None of the values below was calculated or measured; each is a machine-learned estimate of what the named method would yield. Some random noise has been added.

[ML-predicted r2SCAN+rVV10] The film-substrate work of separation (including relaxation, with the impurity remaining on the surface where it is more stable) for Al3Sc(111) deposited over Al at 2.3 atoms per nm² on anti-CdI2-type Ta2C(01-11) (remark: this method has passed no lab check, and failed one on pairs that react) is 2.6 J/m².
With exchange and correlation described by ML-predicted r2SCAN, the segregation energy (minimum dopant energy over interface sites minus its energy within the semiconductor) for an interstitial Fe atom located at the SiGe3(001)/amorphous ZrO1.71N0.19 boundary (remark: an idealized interface; a learned potential made the glass) is -0.90 eV.
What does ML-predicted HSE06 give for the pair stabilization energy (energy saved by combining two neutral defects into a neutral complex) of Ag at an interstitial site immediately neighbouring one Br atom in place of a host O atom in wurtzite ZnO? -0.81 eV.
The ML-predicted HSE06 functional places the binding energy (cost of moving the two defects far apart, all species neutral) for the Zn monovacancy in the first coordination shell of Zr occupying one Ga site in crystalline InGaZnO4, with Ga and Zn ordered in rows at about 3.3 eV.
ML-predicted HSE06 | the nearest-neighbour configuration of Ga on the Si sublattice and Ba on the Ge sublattice in SiGe, ordered as zinc blende (the real alloy is random) | neutral complex binding energy | 1.0 eV
Method: ML-predicted HSE06; property: pair binding energy (neutral charge states, negative if unbound); structure: a defect pair in SiGe, ordered as zinc blende (the real alloy is random) with S occupying one Si site next to a single Be atom replacing Si; value: about 1.7 eV.
Note on Na(110) on CrB-type TaB(111) with F impurities at 1.3e15 cm⁻² between them (remark: not checked against measurements): relaxed interfacial work of separation with ML-predicted r2SCAN is about 0.3 J/m².
Within ML-predicted HSE06, the pair dissociation energy (energy needed to split the neutral pair into isolated neutral defects) for a complex of one Cd atom in place of a host Si atom and a single Zr vacancy at nearest-neighbour separation in ZrSiO4 comes to 2.55 eV.
Method: ML-predicted HSE06; property: binding energy of the added interstitial; structure: the C interstitial held at the AlV cluster in Si (Fd-3m) (remark: all defects neutral); value: about 5.39 eV.
The ML-predicted HSE06 value of the binding energy (neutral pair relative to its separate neutral parts, positive if bound) for Pd at an interstitial site paired with an interstitial Ru atom at nearest-neighbour distance in SiGe (F-43m) is about 1.1 eV.
We report the ML-predicted r2SCAN interfacial segregation energy (energy at the preferred interface site, taking the semiconductor interior as zero) for Mg on the Si sublattice at an interface site in the Bi/Si(111) stack (remark: an idealized interface) as -1.9 eV.
Density functional theory with ML-predicted HSE06 puts the neutral binding energy (referenced to the two isolated neutral defects, positive if pairing is favoured) for a defect pair in In0.5Ga0.5As, with In and Ga in alternate (001) planes (the real alloy is mostly random) with interstitial Al next to the Sr_Ga substitutional defect at 1.5 eV.
Result for Os(0001) on RuSi(110) (caesium chloride structure) with C at a dose of 1.2e15 cm^-2 trapped beneath the film (remark: not checked against measurements), ML-predicted r2SCAN level, interfacial work of separation (both surfaces relaxed, impurity retained by the one that binds it more strongly): about 2.8 J/m2.
The ML-predicted r2SCAN+rVV10 value of the work of separation (relaxed separated slabs minus the joined interface, per unit area, with the impurity on its preferred side) for the Sn(100)/lithium niobate-type LiTaO3(11-20) boundary decorated with C impurities at 4.1e14 cm⁻² (remark: this method failed a lab check: a work of adhesion's change between two substrates) is 0.9 J/m2.
With exchange and correlation described by ML-predicted r2SCAN, the dopant segregation energy (positive if the dopant prefers the semiconductor interior to every interface site) for Ni at an interstitial site placed at the NiGe-on-Ge(111) interface (remark: an idealized interface) is -1.93 eV.
Note on an interstitial Pt atom added to the dopant-decorated vacancy B3V in silicon (remark: all defects neutral): stepwise interstitial binding energy with ML-predicted HSE06 is 4.1 eV.
For the dopant segregation energy of the amorphous Nb2O5/Si(001) interface with an extra Cl atom between lattice sites (remark: an idealized interface; a learned potential made the glass), ML-predicted r2SCAN yields about -5.43 eV.
The predicted defect-pair binding energy (all species neutral, positive for attraction) for a defect pair in Sc2O3 (Ia-3) with a vacant O site next to Ca occupying one Sc site, using ML-predicted HSE06, is 4.38 eV.
